crystal; symmetry; system; functional; result
ordered Mg0.75Zn0.25S; P-43m, cubic; -; ML-r²SCAN; isotope-pure κph at room temperature, averaged over directions (BTE, r2SCAN) 19.1 W m-1 K-1
BeNi2Ge2Sb4Te10S; P-1; at 300 K; ML-r2SCAN+rVV10; phonon thermal conductivity of the isotopically pure crystal 1.22 W m-1 K-1
magnesium zirconate; C2/c, monoclinic; -; ML-r²SCAN; isotope-pure κph at room temperature, averaged over directions (BTE, r2SCAN) 8.0 W m-1 K-1
BaFeNiO6; P2; at 300 K; ML-r2SCAN+U; phonon thermal conductivity of the isotopically pure crystal 6.1 W m-1 K-1
Ba2MgGa2P4; C2/m, monoclinic; temperature: 300; ML-r²SCAN; isotope-pure κph at room temperature, averaged over directions (BTE, r2SCAN) 1.74 W m-1 K-1
NaRa2CaHf3TaO12; P1, triclinic; temperature: 300; ML-r²SCAN; isotope-pure κph at room temperature, averaged over directions (BTE, r2SCAN) 1.55 W m-1 K-1
Zn2AlP5; I-4, tetragonal; absolute temperature 300 K; ML-r²SCAN; phonon thermal conductivity of the isotopically pure crystal 18.8 W m-1 K-1
LaAcGa2O6; Fm-3m; temperature: 300; ML-r²SCAN; isotope-pure κph at room temperature, averaged over directions (BTE, r2SCAN) 4.2 W m-1 K-1
Na4Ti5InHSeO16; Pmc21; temperature: 300; ML-r²SCAN; isotope-pure κph at room temperature, averaged over directions (BTE, r2SCAN) 2.08 W m-1 K-1
K2ThAg4Te3S2; C2/c; at 300 K; ML-r2SCAN+rVV10; phonon thermal conductivity of the isotopically pure crystal 0.50 W m-1 K-1
BeGeN2; I4/m; temperature: 300; ML-r²SCAN; isotope-pure κph at room temperature, averaged over directions (BTE, r2SCAN) 59 W m-1 K-1
MgTiAl2V4O13; R3; at 300 K; ML-r²SCAN; phonon thermal conductivity of the isotopically pure crystal 10.2 W m-1 K-1